crystal	space group	case	theory	migration barrier [eV]
LaSmSiO<sub>5</sub>	C2/c	O diffusion via vacancies, ion charge: -2, path: the easiest	ML-r2SCAN on a learned potential's paths	0.48